Predictions of a model fitted to DFT for possibly hypothetical materials

Calculations on the (10-1) face of C6H2Cl3OTl (C2/c) (from the bulk band edges) with ML-HSE06 yield an ionization potential of 5.71 eV.
Calculations on the (0001) face of Bi2SnSe4 (R-3m) (from the bulk band edges) with ML-HSE06 yield an ionization potential of 5.66 eV.
With ML-r²SCAN, we obtain for the (001) face of MnInCrS4 (P4_122) (from the bulk band edges) an ionization potential of 5.75 eV.
With ML-r²SCAN, we obtain for the (115) face of GdBi2O4I (P4/mmm) (from the bulk band edges) an ionization potential of 5.83 eV.
Calculations on the (010) face of GeP2 (Pbam) (from the bulk band edges) with ML-HSE06 yield an ionization potential of 5.78 eV.
Calculations on the (0001) face of Ca3Tb4O9 (R32) (from the bulk band edges) with ML-r²SCAN (remark: 4f levels left out) yield an ionization potential of 2.99 eV.
With ML-HSE06, we obtain for the (331) face of Ca2Pr3V10W3O26 (Cmmm) (from the bulk band edges) (remark: 4f levels left out) an ionization potential of 3.82 eV.
With ML-r²SCAN+rVV10, we obtain for the (100) face of Sc3AlSb4 (P-43m) (from the bulk band edges) an ionization potential of 5.04 eV.
With ML-HSE06, we obtain for the (001) surface of Si8Ge4C3F36 (I4/mmm) (from the bulk band edges) an ionization potential of 9.56 eV.
With ML-r²SCAN, we obtain for the (110) face of RuNi (P2_13) (from the bulk band edges) an ionization potential of 5.00 eV.
With ML-HSE06, we obtain for the (01-12) face of MnBr2 (P-3m1) (from the bulk band edges) an ionization potential of 7.35 eV.
Calculations on the (101) face of FeScTaO5 (P2_1) (from the bulk band edges) with ML-HSE06 yield an ionization potential of 5.66 eV.